Estimates for ideal, clean interfaces

Within estimated r2SCAN+rVV10, Fm-3m Co2MnGa(110) on Pnma MoGe2(001) is found to have a work of separation of 3.55 J/m². C15 NdPt2(100) on cubic SrPd2(100) was studied in estimated r2SCAN+rVV10, where its work of separation equals 3.4 J/m². rhombohedral Bi(01-15) on fluorite-type PrH2(111) was studied in estimated r2SCAN+rVV10, where its work of separation equals 0.88 J/m². Within estimated r2SCAN+rVV10, tetragonal Nb5Te4(100) on anti-Ruddlesden–Popper Ca4Bi2O(001) (remark: this method failed a lab check: work of separation) is found to have a work of separation of 0.24 J/m². Within estimated r2SCAN+rVV10, delafossite PtCoO2(0001) on hexagonal Nb5N6(10-10) is found to have a work of separation of 5.66 J/m². Within estimated r2SCAN+rVV10, trigonal HfTe2(0001) on tetragonal Mn2Au(001) is found to have a work of separation of 1.17 J/m². Pm-3m ScPt3(111) on P63/mmc Na3P(0001) was studied in estimated r2SCAN+rVV10 (remark: this method failed a lab check: work of separation), where its work of separation equals 0.97 J/m². hexagonal TiSe(10-10) on rock-salt HoS(100) was studied in estimated r2SCAN+rVV10, where its work of separation equals 0.85 J/m². Within estimated r2SCAN+rVV10, orthorhombic AuSn4(010) on hexagonal ScB2(10-11) is found to have a work of separation of 1.83 J/m². cubic CuCl(110) on trigonal Sm2O2Se(01-11) was studied in estimated r2SCAN+rVV10, where its work of separation equals 0.55 J/m². Within estimated r2SCAN+rVV10, P-3m1 Rb2PtC2(10-10) on F-43m BeSe(100) is found to have a work of separation of 0.77 J/m². cubic HfRu(100) on triclinic In4Sn3O12(01-1) was studied in estimated r2SCAN+rVV10 (remark: this method failed a lab check: work of separation), where its work of separation equals 4.31 J/m².